Surrogate-model predictions

When Pnma Ru2Si(100) on Pm-3m CoAl(100) is calculated with surrogate r²SCAN+rVV10, the separation work is 5.23 J/m^2.

We ran surrogate r²SCAN+rVV10 on tetragonal MoSi2(110) with a hexagonal Pt2B(0001) overlayer and found that its separation work is 3.93 J/m^2.

We ran surrogate r²SCAN+rVV10 on P42/mnm IrO2(100) on P-6m2 TaN(10-10) and found that its separation work is 1.78 J/m^2.

We ran surrogate r²SCAN+rVV10 on cubic GaSb(110) with an orthorhombic Ru2Si(010) overlayer (remark: this method failed a lab check: work of separation) and found that its separation work is 2.41 J/m^2.

When AlB2-type ThNi2(0001) with a rhombohedral Pt3Te4(0001) overlayer is calculated with surrogate r²SCAN+rVV10, the separation work is 2.41 J/m^2.

When Pm-3m YAg(110) on Fd-3m YPt2(110) is calculated with surrogate r²SCAN+rVV10, the separation work is 3.04 J/m^2.

We ran surrogate r²SCAN+rVV10 on perovskite NdRhO3(100) with a tetragonal CuAlS2(110) overlayer and found that its separation work is 1.74 J/m^2.

We ran surrogate r²SCAN+rVV10 on Pnma Pd3B(001) on Cc Ga2Se3(010) (remark: this method failed a lab check: work of separation) and found that its separation work is 1.27 J/m^2.

We ran surrogate r²SCAN+rVV10 on M'-GdTaO4(001) with a rhombohedral Ga2O3(01-12) overlayer and found that its separation work is 2.27 J/m^2.

We ran surrogate r²SCAN+rVV10 on fcc Al(100) with a cubic CoAl(110) overlayer and found that its separation work is 3.41 J/m^2.

When Cmcm BaZnOS(110) on I41/amd HfSiO4(100) is calculated with surrogate r²SCAN+rVV10, the separation work is 1.27 J/m^2.

We ran surrogate r²SCAN+rVV10 on wurtz-stannite Cu2ZnSiS4(110) with a rhombohedral CaGa2As2(10-14) overlayer and found that its separation work is 0.51 J/m^2.